| crystal | space group | functional | bulk resistivity at room temperature [micro-ohm cm] |
|---|---|---|---|
| MgAg4 | I4/m, no. 87 | ML-r²SCAN | 2.78 |
| Mg2VMo6 | P6/mmm | ML-PBEsol | 25.1 |
| ScIr | Pm-3m, no. 221 | ML-r²SCAN | 3.62 |
| Ti2Sn2BC2N | Cmcm | ML-r²SCAN | 19.3 |
| Ni2Si (dinickel silicide) | P-62m, no. 189 | ML-r²SCAN | 14.5 |
| PrAu2La3 | P6/mmm, no. 191 | ML-r²SCAN | 123 |
| YNiMo | P-62m, no. 189 | ML-r²SCAN | 85 |
| Y2Mg8Ga45B14 | P6/mmm | ML-r²SCAN | 33.8 |
| Y2Zr2N3 | P4/mmm, no. 123 | ML-r²SCAN | 39.9 |
| Fe5Pt | P4/mmm, no. 123 | ML-r²SCAN | 8.5 |
| Zr3Mn5SiB6 | P6/mmm, no. 191 | ML-r²SCAN | 49 |
| Y4CrGeTe2S4 | P-3m1, no. 164 | ML-PBEsol | 103 |
| LiLaSn | P-6m2, no. 187 | ML-r²SCAN | 70 |
| Hf3Mg2Mn4V3Ir2Au5 | P4/mmm, no. 123 | ML-r²SCAN | 40.8 |
| YH2 | Fm-3m | ML-r²SCAN | 15.8 |
| Ba2CoSn4Rh | Pnma, no. 62 | ML-r²SCAN | 76 |